ML estimates for materials that may not exist (not simulated directly)

ML-r2SCAN+rVV10 predicts that the Mg(10-10)/PtS2 monolayer contact has an ideal work of separation (unrelaxed) of 1.71 J m-2.